# Output of a DFT surrogate (not simulated directly)

With ML-r²SCAN+rVV10 with HSE06 band edges, we obtain for TiN (001)/BN (0001) (layered boron nitride structure) an n-SBH of 1.5 eV. Calculations on Au2NiZnO6 (P-3m1) with ML-r²SCAN+U yield a predicted E_gap of 0.3 eV.